Rough figures, taken from calculations and perturbed at random.

Result for vacancy-mediated As diffusion on the P sublattice in gallium phosphide (F-43m, cubic, zinc-blende, q = +1), approximate r2SCAN level, barrier to long-range migration in three dimensions: about 3.04 eV.
In approximate r2SCAN+rVV10 with HSE06 band edges, the barrier height for electrons going from SnSe to HfNI associated with HfNI/SnSe bilayer is -0.63 eV.
For Sr migration by the vacancy mechanism in ZrO2 (P21/c, monoclinic, on Zr's site, paired with a vacancy of Zr, charge -6) (remark: The guest and the vacancy have formal charges of one sign, so they may repel, and be kept together only by the definition), the approximate r2SCAN diffusion barrier in the (1 0 0) plane (upper limit) is 3.12 eV.
With approximate r2SCAN, the binding energy of the complex (positive if bound) for (F_O–V_O)^{3+} from F_O^{+} + V_O^{2+} for a pair made of an O vacancy and a F dopant on an O site in sinoite (disilicon dinitride oxide) is -0.8 eV.
The approximate r2SCAN (Ansatz, on a learned potential's structure, coarse mesh) number for the average segregation energy per defect of the S-doped Cu Σ9(114) grain boundary (small-volume substitutional site) is 0.35 eV.
Q: What is the approximate r2SCAN barrier to long-range migration in three dimensions for Fe migration by the interstitial mechanism in CdTe (F-43m, zinc-blende, charge +1, unpaired electrons: 3) (remark: The search reached its limit of time before it had tried every likely hop, so a lower path is likelier than usual)? A: 0.4 eV.
The barrier to long-range migration in three dimensions for vacancy-mediated Nb diffusion on the Ti sublattice in titanium carbide (Fm-3m, cubic, rock-salt) (remark: The search reached its limit of time before it had tried every likely hop, so a lower path is likelier than usual; The C atoms round a vacancy of Ti can bond to each other in many ways, of which a search meets only some), according to approximate r2SCAN, is about 6.80 eV.
We report the approximate r2SCAN+rVV10 with HSE06 band edges barrier height Φ_Bn for a BaNb4O6(001) (P4/mmm) contact on AlGaAs2(100) (P-4m2) [zincblende (110)] (remark: this method failed a lab check: a barrier's change between two metals on one substrate) as about 1.3 eV.
The approximate HSE06 with spin–orbit coupling data give the bulk-to-site segregation energy for substitutional Se on Si site 4 of plane 3, with 4 Si nearest neighbors, in sample 14 of an amorphous Ti0.50Si0.50 contact to Si as -2.0 eV.
Result for S_Ge or S_Si at the Ge/Si0.25Ge0.75(001) heterointerface (at a coverage of 1.59 × 10¹⁴ atoms cm⁻²) (remark: the alloy is an ordered stand-in), approximate r2SCAN level, interstitial site energy in the bulk-like region of Si0.25Ge0.75, referenced to the main interfacial site: about 0.0 eV.
We consider cadmium substituted for gallium at the interface of InAs grown on GaSb(001) (at a coverage of 1.33 × 10¹⁴ atoms cm⁻²), for which the approximate HSE06 substitutional impurity energy on the gallium site in the bulk region of GaSb, referenced to the principal interface site is about 0.1 eV.
For a system consisting of R-3m YOF(0001) on Fm-3m Mg2Si(111), the approximate r2SCAN+rVV10 with HSE06 band edges barrier height for holes going from YOF to Mg2Si is about -5.52 eV.
Note that the approximate HSE06 binding energy of the complex (positive if bound) for (C_N–Li_Al)^{3-} from C_N^{-} + Li_Al^{2-} for C on N's site next to Li on Al's site in wurtzite AlN (P63mc) (remark: C_N–Li_Al can rearrange into a lower defect) is about -1.52 eV.
